Properties predicted by machine learning (not first-principles results):

- cubic Ta(100)/trigonal BaMg$_{2}$Sb$_{2}$(0001) interface: ML-r2SCAN+rVV10 with HSE06 band edges (remark: this method failed a lab check) electron barrier 0.13 eV
- hexagonal YSi$_{2}$(10$\bar{1}$1)/tetragonal BaTiO$_{3}$(100) interface: ML-r2SCAN+rVV10 with HSE06 band edges (remark: this method failed a lab check) electron barrier 0.14 eV